According to ML-r²SCAN, Y3Sb3C in #227 (remark: without LO-TO splitting) has a top optical phonon of 586 cm⁻¹.